# A fitted model's guesses for known or invented materials (not calculations)

Crystal; Symmetry; System; Functional; Remark; Result
half-Heusler GdNiSb; -; Na on the Gd site; an ML model of the study of a defect (r2SCAN, against HSE06's band edges, with one trapped carrier's self-interaction removed); further charges may be stable; defect's formation energy in mid-gap, under the growth that favours it 0.61 eV
Ba3Ca3GaBiO10; Cmmm, #65; N on the O site, optimal growth conditions for forming the defect; ML-r2SCAN with HSE06 band edges; further charges may be stable; formation energy with Fermi level in mid gap 4.33 eV
C6H12N2S4; C2/m, #12; S self-interstitial; an ML model of the study of a defect (r2SCAN, against HSE06's band edges); further charges may be stable; defect's formation energy in mid-gap, under the growth that favours it 1.25 eV
Pb3ZrTi2O9; Pmm2, #25; Al on the Zr site, optimal growth conditions for forming the defect; ML-r2SCAN with HSE06 band edges; further charges may be stable; formation energy with Fermi level in mid gap 0.02 eV
CaGeN2; Pbca, #61; Ge-on-N antisite, optimal growth conditions for forming the defect; ML-r2SCAN with HSE06 band edges; further charges may be stable; formation energy with Fermi level in mid gap 3.57 eV
RbYSe2; R-3m, #166; Rb self-interstitial, optimal growth conditions for forming the defect; ML-r2SCAN+rVV10 with HSE06 band edges; further charges may be stable; formation energy with Fermi level in mid gap 1.57 eV
Mg2SnGeP4; I-4; W on Ge's site; an ML model of the study of a defect (r2SCAN, against HSE06's band edges); further charges may be stable; defect's formation energy in mid-gap, under the growth that favours it 2.89 eV
Cd5SeS4; P3m1, #156; missing S atom; an ML model of the study of a defect (r2SCAN+rVV10, against HSE06's band edges); further charges may be stable; defect's formation energy in mid-gap, under the growth that favours it 1.26 eV